HfNd2NiAu2Cu3 (Amm2) by ML-r²SCAN -> real part of the dielectric function at 633 nm -4
rhombohedral Al$_3$FeHf$_2$ (R$\bar{3}$m) by ML-r²SCAN -> resistivity–mean free path product (ρλ) 15 ×10⁻¹⁶ Ω m²
tetragonal Zn$_2$Gd$_2$GeO$_7$ (P$\bar{4}$2$_1$m) by ML-r²SCAN -> spacing of the two lowest CBs 1.8 eV
triclinic C$_{15}$H$_{10}$Cl$_2$N$_2$O$_2$ (P$\bar{1}$) by ML-r2SCAN+rVV10 shifted to the HSE06 gap -> α$_{dir}$(589 nm) 0 per μm
Mg3Pd3Si (R-3m) by ML-r²SCAN -> ħω_p (intraband, unscreened) 5.3 eV
RaMnS3 (P63/mmc) by ML-r2SCAN+rVV10 -> vibrational Helmholtz energy A$_{vib}$ at 200 K 13 meV/atom
MgVIn4Lu2 (Cmm2) by ML-r²SCAN -> d(log moment)/d(log volume) 0.8
rhombohedral ZnBaSrSi$_3$ (R$\bar{3}$m) by ML-r²SCAN -> reflectance at 633 nm 35 %